Within ML-hybrid DFT (HSE06), MgSiZr (space group Pnma, #62) is found to have an estimated energy gap of 0.00 eV.
Within ML-HSE06+D3, FeZn2AlS4 (space group Pmn21) is found to have an estimated energy gap of 2.31 eV.
Within ML-hybrid DFT (HSE06), YNb4S8 (space group C2/m) is found to have an estimated energy gap of 0.00 eV.
Li2SrMg4Al2N6 (space group P2/c) was studied in ML-hybrid DFT (HSE06), where its estimated energy gap equals 3.67 eV.
C3Ta2V (space group P-3m1, #164) was studied in ML-hybrid DFT (HSE06), where its estimated energy gap equals 0.00 eV.
Within ML-hybrid DFT (HSE06), C3Ge2Re2Ta6Zr2 (space group Fm-3m, #225) is found to have an estimated energy gap of 0.00 eV.
Within ML-hybrid DFT (HSE06), H12Mg2O12SbSc (space group P-3, #147) is found to have an estimated energy gap of 5.74 eV.
KBa2SrTi2Ta2O12 (space group P63/mmc) was studied in an ML model of an optimally tuned hybrid with spin-orbit coupling, where its estimated energy gap equals 1.09 eV.
Within ML-hybrid DFT (HSE06), Mg10Cd4SnTe16 (space group Imm2) is found to have an estimated energy gap of 1.35 eV.
Within ML-hybrid DFT (HSE06), BrF9I2Mo3 (space group Cc, #9) is found to have an estimated energy gap of 1.38 eV.
Within ML-HSEsol, IrNbSn (space group P2_1/c, #14) is found to have an estimated energy gap of 0.38 eV.
Cs4Cu2F8O (space group P6_3/mcm, #193) was studied in ML-hybrid DFT (HSE06), where its estimated energy gap equals 3.41 eV.
AlAs9Cd7Cs7Cu3 (space group P4/nmm, #129) was studied in ML-HSE06 with spin-orbit coupling, where its estimated energy gap equals 0.79 eV.
RbSe2Tb (space group R-3m, #166) was studied in ML-HSE06+D3 (remark: 4f levels left out), where its estimated energy gap equals 2.71 eV.
Within ML-hybrid DFT (HSE06), ordered Rb0.8K0.2Cl (space group I4, #79) is found to have an estimated energy gap of 6.31 eV.
Within ML-hybrid DFT (HSE06), ordered RbNdSe0.5S1.5 (space group R-3m, #166) (remark: 4f levels left out) is found to have an estimated energy gap of 2.90 eV.
BBrTe (space group P-3m1, #164) was studied in ML-hybrid DFT (HSE06), where its estimated energy gap equals 2.26 eV.
Within ML-hybrid DFT (HSE06), ordered In0.5Ga0.5Te0.5S0.5 (space group R3m, #160) is found to have an estimated energy gap of 1.20 eV.
ordered Ba0.2Ca0.8O (space group C2/m, #12) was studied in ML-hybrid DFT (HSE06), where its estimated energy gap equals 4.42 eV.
Within ML-DD-RSH-CAM with spin-orbit coupling, Cl5HHgK2 (space group Pm, #6) is found to have an estimated energy gap of 5.66 eV.
Within ML-hybrid DFT (HSE06), CsLi2O4P (space group I-42m, #121) is found to have an estimated energy gap of 6.85 eV.
Within ML-DD-r2SCANH with spin-orbit coupling, ordered ZnSi0.5Sn0.375Ge0.125As2 (space group P-4m2, #115) is found to have an estimated energy gap of 0.81 eV.
Pb3S2Tl3 (space group P-3m1, #164) was studied in ML-hybrid DFT (HSE06), where its estimated energy gap equals 0.00 eV.
Sr3ScN3 (space group C2/m) was studied in ML-hybrid DFT (HSE06), where its estimated energy gap equals 2.20 eV.